Estimated by a model fitted to DFT

compound & method & remark & work of separation W_sep [J/m²] \\
\hline
Pmmn Cu3Al(001) on P4/nmm ZrSiSe(001) & ML-predicted r2SCAN+rVV10 & - & 0.85 \\
cubic GaSb(111)A deposited on cubic CuI(111)A & ML-predicted r2SCAN+rVV10 & - & 0.53 \\
Sn-ended Ti2SnC(0001)–Rh(111) interface & ML-predicted r2SCAN+rVV10 & this method has passed no lab check, and failed one on pairs that react & 3.75 \\
Fm-3m TbTe(100) on C2/m CuAl(11-2) & ML-predicted r2SCAN+rVV10 & - & 1.29 \\
Pt(001) on N-ended TaN(10−12) (tungsten carbide structure) & ML-predicted r2SCAN+rVV10 & this method has passed no lab check, and failed one on pairs that react & 2.64 \\
cubic Ca(100) deposited on tetragonal IrO2(110) & ML-predicted r2SCAN+rVV10 & - & 3.86 \\
cubic FeRh(100) deposited on orthorhombic CaTi2O4(001) & ML-predicted r2SCAN+rVV10 & - & 2.64 \\
Pnma NiGe(011) on Pmc21 AlInN2(010) [wurtzite (10-10)] & ML-predicted r2SCAN+rVV10 & this method failed a lab check: work of separation & 2.67 \\